Rough figures, taken from calculations and perturbed at random

Crystal & Space group & System & Method & Result \\
\hline
B4 ZnO & - & Ag on Zn's site next to a vacancy of O & approximate HSE06 & complex binding energy with E_F at the conduction band's bottom 1.49 eV \\
HfSiO4 & I41/amd & V_O defect as a nearest neighbour of B substituting for Si & approximate HSE06 & energy lowering upon pairing, B_Si(-1) + v_O(0) → B_Si–v_O(-1) -0.42 eV \\